Estimates, from a fitted model

Columns: ML-estimated Poisson's ratio; ML-estimated volume per atom [Å³]
CrNbV (space group Im3̄m, cubic), 0.37 14.72
Ge₀.₁Si₀.₉C₁.₀₁₇B₀.₀₁₉, 0.16 10.57
CaPt₃O₄, 0.35 12.03
LiDy, 0.29 26.6
EuSmAgTe₃, 0.28 30.7
Sc₆SbS₄, 0.26 19.29
Pr₂Ti₂O₇, 0.29 12.41
Ce₂HfOs₂, 0.35 22.1
YBe, 0.23 19.72
ZrO₀.₂₇₃N₀.₆₃₇, 0.27 12.48
MoTaPt, 0.33 15.97
Co₃CdB₂, 0.27 10.29
In₄N, 0.31 22.4
K₃Ti₂C₄N, 0.28 19.12
IrMo2 (space group Pbcn), 0.32 15.03
Ba₀.₄₂Ni₄Sb₇.₆₃Sn₄.₃₇, 0.26 23.2
Ta₃AlSi, 0.26 16.17
F₂, 0.27 15.15
InF, 0.29 20.0
Mo₅SiC₂, 0.29 12.48
ScPd₂, 0.34 16.46
SeN₂O₆F₄ (space group P2₁/c, monoclinic), 0.29 13.72
Sm₀.₄Fe₁.₆S₃, 0.26 17.83
LaRh₅, 0.32 17.38
Y₃Co₇B₂, 0.30 13.39
Ti₃Si₀.₆₉Ge₀.₃₁C₂, 0.20 12.06
SrNi₂P₅, 0.27 16.81
K5P3, 0.28 30.9
SmSi₂Cr₂, 0.24 16.90
ZnHfNi₂As₂, 0.31 15.40
Sm₂SrEu₂O₇ (space group I4/mmm, tetragonal), 0.27 14.99
Hf₆C₅, 0.20 13.44